# ML estimates (not calculations)

We ran ML-r2SCAN+rVV10 on the Na16Hg3Te8(10-11) surface [No. 166] and found that its ionization potential (IP) is 3.84 eV.

When Be4Cd3Hg3Se5O5 [Immm] is calculated with ML-r²SCAN, the effective mass (holes) is 0.79 m_e.

When CaAgSb [F-43m] (at 300 K) is calculated with ML-r2SCAN+rVV10, the isotopically pure lattice thermal conductivity is 2.28 W/m-K.

When PdAu5Zn6 [No. 71] is calculated with ML-r²SCAN, the enthalpy of formation is -0.28 eV per atom.

We ran ML-HSE06 on the LaCuMgTe3(0 1 0) surface [No. 11] (from the bulk band edges) and found that its ionization potential (IP) is 4.88 eV.

When a tetragonal NbP(103)/rhombohedral KSmS2(10-14) Schottky contact is calculated with ML-r2SCAN+rVV10 with HSE06 band edges (remark: this method failed a lab check; 4f levels left out), the Schottky barrier to the conduction band is 1.23 eV.

We ran ML-r²SCAN on VRb3Se2 [No. 9] and found that its electron effective mass m* is 1.54 m_e.

When Ti2Pd on Si(110), with segregated Se is calculated with ML-r2SCAN with HSE06 band edges (remark: this method failed a lab check), the Schottky barrier to the conduction band is 0.29 eV.